# Predictions of a model fitted to DFT for materials that may not exist (not first-principles results)

## orthorhombic GaSbS3 in Pnma, Ga–Sb exchange defect, charge: 0
ML-r2SCAN+rVV10 results
formation energy of a pair of neighbouring anti-site defects: 1.82 eV

## MgZn5 in P6/mmm
ML-r2SCAN results
bare plasma frequency ω_pl: 7.32 eV

## hexagonal BaSbNbO6 in P6_3/mmc
ML-r2SCANh results
ε(0): 13.8

## Si/Si0.875Ge0.125 on GaAs(110)
ML-HSE06+SOC results
remark: this method failed a lab check
CBO (Si0.875Ge0.125 relative to Si): 0.07 eV

## tetragonal BeSiB2N4 in I-4
ML-r2SCAN results
shear modulus of elasticity: 249 GPa

## a-Al0.5La0.5O0.91N0.39 on 4H-SiC
ML-r2SCAN with hybrid band edges results
remark: a learned potential made the glass; this method failed a lab check
conduction band offset (Al0.5La0.5O0.91N0.39 relative to 4H-SiC): 0.34 eV

## diamond-structured C(111) with an Al3Sc(111) overlayer
ML-r2SCAN+rVV10 with HSE06 band edges results
Schottky barrier to the conduction band: 3.88 eV

## a-Hf0.9Lu0.1O1.95 on SiGe3
ML-r2SCAN with hybrid band edges results
remark: a learned potential made the glass; this method failed a lab check
conduction band offset (Hf0.9Lu0.1O1.95 relative to SiGe3): 2.40 eV

## tetragonal Ba2MnPd3Al4 in P-4m2
ML-r2SCAN results
compression modulus: 63 GPa

## amorphous Zr50Ta39Al11 oxide
ML-r2SCAN+rVV10 results
remark: a learned potential made the glass
ΔE_f: -3.35 eV atom⁻¹

## a-Er0.5Ga0.5O0.91N0.39 on 4H-SiC
ML-r2SCAN with hybrid band edges results
remark: a learned potential made the glass; this method failed a lab check; 4f levels left out
conduction band offset (Er0.5Ga0.5O0.91N0.39 relative to 4H-SiC): -0.52 eV

## tetragonal Ca2GaPN4 (110) surface in I-4
ML-r2SCAN results
VBM depth below vacuum: 3.89 eV

## orthorhombic Sr2Al2O5 in Ima2, substitutional chlorine on the oxygen site
ML-HSE06 results
remark: further charges may be stable
(0/-1) acceptor level above the valence band: 4.15 eV

## interface of AlAsP (62.5% P) with InAlP (31.25% In), strained to GaAs (001)
ML-HSE06+SOC results
remark: this method failed a lab check
VBO (AlAs0.375P0.625 relative to In0.3125Al0.6875P): 0.06 eV

## tetragonal FeZrSbO6 (110) surface in P4_2nm
ML-r2SCAN results
γ_surf: 1.08 J/m^2

## tetragonal Rb4U5O15 in P4/mmm
ML-r2SCAN results
shear modulus of elasticity: 69 GPa